Machine-learning estimates, not calculations

| crystal | space group | case | theory | remark | result |
|---|---|---|---|---|---|
| 4H-SiC | - | Ag–S defect pair (Ag_Si–S_C) | ML-HSE06 hybrid DFT | - | binding energy of the complex (Ag_Si^{0} + S_C^{+2} ⇌ (Ag_Si-S_C)^{+2}, > 0 is attractive) 0.89 eV |
| C | Fd-3m, no. 227 | diffusion of C-site S via C vacancies, diamond-cubic, q=-1 | ML-estimated r2SCAN meta-GGA | - | migration barrier 7.25 eV |
| rutile GeO2 | P42/mnm | As on Ge's site next to Ga on O's site | ML-predicted HSE06 hybrid DFT | shallow levels aren't counted | ε(+6/+4) − Ev 0.56 eV |
| rutile TiO2 | P42/mnm | Re on Ti's site next to Zn on Ti's site | ML-estimated HSE06 hybrid DFT | - | binding energy of the complex (Fermi level in the middle of the gap, > 0 is attractive) 0.62 eV |
| diamond cubic Si | Fd-3m, no. 227 | Zn–Mn defect pair (Zn_Si–Mn_i) | ML-predicted HSE06 hybrid DFT | - | binding energy of the complex (neutral defects, > 0 is attractive) 2.65 eV |
| theta-Al2O3 | - | F–Ni defect pair (F_O–Ni_i) | surrogate HSE06 hybrid DFT | shallow levels aren't counted | Ec − ε(+3/+2) 5.03 eV |
| wurtzite ZnO | P6_3mc, no. 186 | N–N defect pair (N_i–N_i) | estimated HSE06 hybrid DFT | - | binding energy of the complex (N_i^{0} + N_i^{0} ⇌ (N_i-N_i)^{0}, > 0 is attractive) 1.82 eV |
| alpha-quartz SiO2 | P3_221, no. 154 | C–C defect pair (C_Si–C_i) | surrogate HSE06 hybrid DFT | shallow levels aren't counted | Ec − ε(0/-1) 1.86 eV |
| BN | F-43m, no. 216 | interstitial Be diffusion, zinc-blende, q=0 | ML-predicted r2SCAN meta-GGA | - | migration barrier 1.39 eV |
| monoclinic ZrO2 | P21/c | B on Zr's site next to a vacancy of Zr | ML-estimated HSE06 hybrid DFT | - | binding energy of the complex (B_Zr^{-1} + Vac_Zr^{0} ⇌ (B_Zr-Vac_Zr)^{-1}, > 0 is attractive) 0.97 eV |
| cubic GaAs | - | K–Fe defect pair (K_Ga–Fe_i) | estimated HSE06 hybrid DFT | shallow levels aren't counted | Ec − ε(0/-1) 0.97 eV |
| monoclinic Ga2O3 | - | Fe–Nb defect pair (Fe_Ga–Nb_Ga) | surrogate HSE06 hybrid DFT | shallow levels aren't counted | ε(+1/0) − Ev 3.47 eV |
| ferroelectric orthorhombic HfO2 | - | Ag–N defect pair (Ag_Hf–N_O) | estimated HSE06 hybrid DFT | shallow levels aren't counted | ε(+2/+1) − Ev 1.62 eV |
| molybdenite (MoS2) | P6_3/mmc, no. 194 | Ta–Ti defect pair (Ta_Mo–Ti_Mo) | estimated HSE06 hybrid DFT | shallow levels aren't counted | ε(-2/-3) − Ev 1.14 eV |
| rutile SnO2 | P4_2/mnm, no. 136 | Ga–S defect pair (Ga_Sn–S_O) | surrogate HSE06 hybrid DFT | shallow levels aren't counted | ε(+3/+1) − Ev 1.44 eV |
| wurtzite AlN | P6_3mc, no. 186 | In–La defect pair (In_Al–La_Al) | ML-predicted HSE06 hybrid DFT | - | binding energy of the complex (neutral defects, > 0 is attractive) -0.07 eV |
| Cu2O | Pn-3m, no. 224 | interstitial vanadium diffusion, cuprite, q=+2 | ML-estimated r2SCAN meta-GGA | - | migration barrier 0.83 eV |
| wurtzite BeO | P63mc | vacancy of O next to interstitial Cu | surrogate HSE06 hybrid DFT | - | binding energy of the complex (Vac_O^{+1} + Cu_i^{+1} ⇌ (Vac_O-Cu_i)^{+2}, > 0 is attractive) 1.01 eV |
| zinc-blende InP | F-43m | B on In's site next to Li on In's site | ML-predicted HSE06 hybrid DFT | shallow levels aren't counted | Ec − ε(-1/-2) 0.86 eV |
| InGaZnO4 | P2/m, no. 10 | Be–vacancy defect pair (Be_Zn–Vac_Ga), ordered alloy phase | ML-estimated HSE06 hybrid DFT | - | binding energy of the complex (Be_Zn^{0} + Vac_Ga^{0} ⇌ (Be_Zn-Vac_Ga)^{0}, > 0 is attractive) 0.26 eV |
| β-Si3N4 | P6_3/m, no. 176 | vacancy–Li defect pair (Vac_N–Li_i) | estimated HSE06 hybrid DFT | shallow levels aren't counted | ε(0/-1) − Ev 3.89 eV |
| diamond-cubic Ge | - | Te–H defect pair (Te_Ge–H_i) | ML-predicted HSE06 hybrid DFT | - | binding energy of the complex (Fermi level at the conduction band minimum, > 0 is attractive) 1.3 eV |
| Si2N2O | Cmc2_1, no. 36 | F–In defect pair (F_O–In_Si) | ML-estimated HSE06 hybrid DFT | - | binding energy of the complex (F_O^{-1} + In_Si^{-1} ⇌ (F_O-In_Si)^{-2}, > 0 is attractive) 0.1 eV |
| zinc-blende GaSb | F-43m | Ga on Sb's site next to Ge on Ga's site | ML-HSE06 hybrid DFT | - | binding energy of the complex (Fermi level at the conduction band minimum, > 0 is attractive) 0.84 eV |
| wurtzite GaN | - | La–F defect pair (La_Ga–F_i) | surrogate HSE06 hybrid DFT | shallow levels aren't counted | ε(+2/+1) − Ev 0.05 eV |
| rhombohedral perovskite LaAlO3 | - | Ge–vacancy defect pair (Ge_La–Vac_O) | ML-estimated HSE06 hybrid DFT | shallow levels aren't counted | ε(+1/0) − Ev 3.77 eV |
| HfZrO4 | Pc, no. 7 | Mn–Ta defect pair (Mn_Zr–Ta_Hf), ordered alloy phase | ML-predicted HSE06 hybrid DFT | - | binding energy of the complex (Mn_Zr^{-3} + Ta_Hf^{-3} ⇌ (Mn_Zr-Ta_Hf)^{-6}, > 0 is attractive) -0.8 eV |
| CaF2 | Fm-3m, no. 225 | interstitial Be diffusion, fluorite-type, q=+2 | ML-predicted r2SCAN meta-GGA | - | migration barrier 0.95 eV |
| CuAu-I ordered InGaAs2 | P-4m2, no. 115 | Ti–N defect pair (Ti_Ga–N_i), ordered alloy phase | estimated HSE06 hybrid DFT | - | binding energy of the complex (Ti_Ga^{+1} + N_i^{-1} ⇌ (Ti_Ga-N_i)^{0}, > 0 is attractive) 0.91 eV |